Surrogate-model predictions

Within estimated r2SCAN+rVV10, Ti(0001) on Li2O(111) (antifluorite structure) (remark: this method failed a lab check: a work of adhesion's change between two substrates) is found to have an ideal work of separation of 1.07 J/m².

Within estimated r2SCAN+rVV10, a film of cubic NaCl (110) on cubic InSb (110) is found to have an ideal work of separation of 0.22 J/m².

a film of hexagonal Ti₂GaC (0001) on 413 MAX phase AlTi₄N₃ (0001) was studied in estimated r2SCAN+rVV10, where its ideal work of separation equals 5.06 J/m².

a film of β′-NbRu (111) on tetragonal MoSi₂ (001) was studied in estimated r2SCAN+rVV10, where its ideal work of separation equals 4.74 J/m².

Within estimated r2SCAN+rVV10, Pm-3m Cu3Au(111) on Fd-3m YPt2(111) is found to have an ideal work of separation of 3.15 J/m².

Within estimated r2SCAN+rVV10, a film of hexagonal Nb₃S₄ (101̄0) on cubic LaZn (110) is found to have an ideal work of separation of 1.86 J/m².

Within estimated r2SCAN+rVV10, a film of tetragonal CuAl₂ (110) on C15 NdMg₂ (110) is found to have an ideal work of separation of 2.29 J/m².

Im-3m Nb(110) on P6/mmm TiB2(10-12) was studied in estimated r2SCAN+rVV10, where its ideal work of separation equals 5.1 J/m².